Machine-learning estimates, not calculations

With ML-predicted r2SCAN+rVV10, we obtain for Fd-3m Fe3O4(110) on R-3m B6P(10-11) (remark: this method failed a lab check: work of separation) a separation work of 2.2 J/m2.
With ML-predicted r2SCAN+rVV10, we obtain for ZnF₂(101) (P4₂/mnm) covered by SnSe(100) (Pnma) a separation work of 0.4 J/m2.
Calculations on V(100) (Im-3m) covered by ScGe₂(010) (Cmcm) with ML-predicted r2SCAN+rVV10 yield a separation work of 3.92 J/m2.
Calculations on BaMg₂Bi₂(0001) (P-3m1) covered by Al(111) (Fm-3m) with ML-predicted r2SCAN+rVV10 (remark: this method failed a lab check: work of separation) yield a separation work of 0.85 J/m2.